- amorphous SiO2/HfO2 with a mixed-oxide dipole layer (75% Sm, 25% Ac): ML-r2SCAN meta-GGA (remark: a learned potential made the glass; this method failed a lab check; the HfO2 is largely crystalline) ΔVT -0.528 V
- Ta(110)–orthorhombic perovskite-type LaInO3(100) interface: ML-r²SCAN+rVV10 (remark: this method failed a lab check) reversible work per unit area to separate the interface into two free surfaces 3.28 J/m²